Q: What does ML-r2SCAN give for monoclinic SrSiGeRhAu in Cm?
A: The universal anisotropy factor A<sub>U</sub> is 1.04.

Task: estimate the ML-r2SCAN result for tetragonal La<sub>2</sub>PdZnAs<sub>2</sub>O<sub>2</sub> in P-4m2.
Answer: universal anisotropy factor A<sub>U</sub> 0.73

Task: estimate the ML-r2SCAN result for monoclinic HoCuGe<sub>2</sub>As<sub>3</sub>Pd<sub>6</sub> in Pm.
Answer: universal anisotropy factor A<sub>U</sub> 0.59

Q: What does ML-r2SCAN give for orthorhombic ScMg<sub>3</sub>Au<sub>2</sub> in Pmc2<sub>1</sub>?
A: The universal anisotropy factor A<sub>U</sub> is 1.70.